# Learned estimates of DFT results for materials that may not exist (not simulated directly)

interface of AlP with InSb<sub>0.3125</sub>P<sub>0.6875</sub> on GaSb(110); ML-HSE06 + SOC (remark: this method failed a lab check); hole barrier from the first layer into the second -0.5 eV
interface of GaAs with GaSb<sub>0.4375</sub>As<sub>0.5625</sub> on InP(110); ML-HSE06 + SOC (remark: this method failed a lab check); hole barrier from the first layer into the second -0.2 eV
interface of Al<sub>0.4375</sub>In<sub>0.5625</sub>P with Mg<sub>0.8125</sub>Zn<sub>0.1875</sub>S on Ge(110); ML-HSE06 + SOC (remark: this method failed a lab check); hole barrier from the first layer into the second 1.8 eV
interface of Ga<sub>0.5625</sub>In<sub>0.4375</sub>As with ZnSe on InP(001); ML-HSE06 + SOC (remark: this method failed a lab check); hole barrier from the first layer into the second 0.7 eV
Al0.5625Ga0.4375As0.375Sb0.625/AlAs on In0.375Al0.625As(110); ML-HSE06 + SOC (remark: this method failed a lab check); hole barrier from the first layer into the second 0.9 eV
interface of Cd<sub>0.5</sub>Zn<sub>0.5</sub>Te with In<sub>0.25</sub>Al<sub>0.5625</sub>Ga<sub>0.1875</sub>As<sub>0.25</sub>Sb<sub>0.75</sub> on GaSb(001); ML-HSE06 + SOC (remark: this method failed a lab check); hole barrier from the first layer into the second -0.3 eV
interface of GaSb<sub>0.75</sub>As<sub>0.25</sub> with AlSb on InP(001); ML-HSE06 + SOC (remark: this method failed a lab check); hole barrier from the first layer into the second 0.2 eV
interface of Ge<sub>0.125</sub>Si<sub>0.875</sub> with Ge<sub>0.4375</sub>Si<sub>0.5625</sub> on Cd<sub>0.625</sub>Mg<sub>0.375</sub>S(110); ML-HSE06 + SOC (remark: this method failed a lab check); hole barrier from the first layer into the second -0.2 eV
interface of Al<sub>0.375</sub>In<sub>0.625</sub>P with Ge on AlAs<sub>0.8125</sub>P<sub>0.1875</sub>(001); ML-HSE06 + SOC (remark: this method failed a lab check); hole barrier from the first layer into the second -1.2 eV
interface of Al<sub>0.625</sub>Ga<sub>0.375</sub>As<sub>0.4375</sub>P<sub>0.5625</sub> with Ga<sub>0.5</sub>Al<sub>0.5</sub>As on GaAs(001); ML-HSE06 + SOC (remark: this method failed a lab check); hole barrier from the first layer into the second -0.3 eV
interface of Ge<sub>0.3125</sub>Si<sub>0.6875</sub> with Ge<sub>0.75</sub>Sn<sub>0.25</sub> on Ge(001); ML-HSE06 + SOC (remark: this method failed a lab check); hole barrier from the first layer into the second -0.6 eV
AlP0.5Sb0.5/In0.125Al0.625Ga0.25As on GaAs(001); ML-HSE06 + SOC (remark: this method failed a lab check); hole barrier from the first layer into the second 0.4 eV
In0.0625Al0.9375As0.25Sb0.75/In0.5625Ga0.4375As0.5625Sb0.4375 on In0.375Al0.625As(001); ML-HSE06 + SOC (remark: this method failed a lab check); hole barrier from the first layer into the second -0.3 eV
Si0.75Ge0.25/Si0.25Ge0.75 on Si(001); ML-HSE06 + SOC (remark: this method failed a lab check); hole barrier from the first layer into the second -0.5 eV
interface of In<sub>0.75</sub>Ga<sub>0.25</sub>As<sub>0.4375</sub>P<sub>0.5625</sub> with MgS<sub>0.5</sub>Se<sub>0.1875</sub>Te<sub>0.3125</sub> on Zn<sub>0.125</sub>Cd<sub>0.875</sub>Se(001); ML-HSE06 + SOC (remark: this method failed a lab check); hole barrier from the first layer into the second 1.0 eV
interface of GaAs with Al<sub>0.75</sub>Ga<sub>0.25</sub>P<sub>0.6875</sub>Sb<sub>0.3125</sub> on GaAs(110); ML-HSE06 + SOC (remark: this method failed a lab check); hole barrier from the first layer into the second 0.1 eV
interface of In<sub>0.75</sub>Al<sub>0.0625</sub>Ga<sub>0.1875</sub>As with In<sub>0.6875</sub>Al<sub>0.125</sub>Ga<sub>0.1875</sub>As on InP(110); ML-HSE06 + SOC (remark: this method failed a lab check); hole barrier from the first layer into the second 0.1 eV
interface of Al<sub>0.5625</sub>In<sub>0.4375</sub>As with Al<sub>0.1875</sub>In<sub>0.8125</sub>P on GaAs(001); ML-HSE06 + SOC (remark: this method failed a lab check); hole barrier from the first layer into the second 0.3 eV
interface of Hg<sub>0.3125</sub>Zn<sub>0.3125</sub>Cd<sub>0.375</sub>S<sub>0.1875</sub>Se<sub>0.8125</sub> with GaAs on In<sub>0.375</sub>Al<sub>0.625</sub>As(001); ML-HSE06 + SOC (remark: this method failed a lab check); hole barrier from the first layer into the second -0.7 eV
interface of MgS<sub>0.5625</sub>Se<sub>0.3125</sub>Te<sub>0.125</sub> with MgS on InAs<sub>0.75</sub>Sb<sub>0.25</sub>(001); ML-HSE06 + SOC (remark: this method failed a lab check); hole barrier from the first layer into the second 0.8 eV
interface of In<sub>0.8125</sub>Al<sub>0.125</sub>Ga<sub>0.0625</sub>As with In<sub>0.4375</sub>Al<sub>0.4375</sub>Ga<sub>0.125</sub>Sb on AlSb(001); ML-HSE06 + SOC (remark: this method failed a lab check); hole barrier from the first layer into the second -0.5 eV
interface of Al<sub>0.75</sub>In<sub>0.25</sub>P with Ga<sub>0.8125</sub>Al<sub>0.1875</sub>As on AlAs(110); ML-HSE06 + SOC (remark: this method failed a lab check); hole barrier from the first layer into the second -0.7 eV
Mg0.125Zn0.875O/GaAs on ZnO(0001); ML-HSE06 + SOC (remark: this method failed a lab check); hole barrier from the first layer into the second -1.0 eV
interface of Ge<sub>0.65625</sub>Si<sub>0.34375</sub> with AlAs<sub>0.4375</sub>P<sub>0.5</sub>Sb<sub>0.0625</sub> on Si<sub>0.625</sub>Ge<sub>0.375</sub>(001); ML-HSE06 + SOC (remark: this method failed a lab check); hole barrier from the first layer into the second 0.9 eV